magnesium zinc tin arsenide (MgZnSn2As4) in #82, N(As) defect by ML-hybrid DFT (HSE06) (remark: further charges may be stable) => E(−1/0) - E_VBM 1.23 eV
copper cadmium aluminum telluride (CuCdAlTe3) in #8, B(Te) defect by ML-r2SCAN+rVV10 with HSE06 band edges (remark: further charges may be stable) => E(−1/0) - E_VBM 0.08 eV
Ge7Si25 in #1, Al(Ge) defect by ML-hybrid DFT (HSE06) (remark: further charges may be stable) => E(−1/0) - E_VBM 0.02 eV
samarium molybdenum oxide (Sm2Mo4O15) in #2, Vac(Mo) defect by ML-r2SCAN with HSE06 band edges (remark: further charges may be stable; 4f levels left out) => E(−1/0) - E_VBM 2.40 eV
CaPdP2O7 in #74, Ni(Ca) defect by ML-hybrid DFT (HSE06) (remark: further charges may be stable) => E(−1/0) - E_VBM 1.72 eV
double perovskite Ba2CaTeO6, N(O) defect by ML-DD-RSH-CAM (remark: further charges may be stable) => E(−1/0) - E_VBM 3.66 eV
ordered Ga0.75Al0.25As in #215, Fe(Al) defect by ML-r2SCAN with HSE06 band edges (remark: further charges may be stable) => E(−1/0) - E_VBM 0.77 eV
ordered GaSb0.75As0.25 in #215, C(Sb) defect by ML-hybrid DFT (HSE06) (remark: further charges may be stable) => E(−1/0) - E_VBM 0.04 eV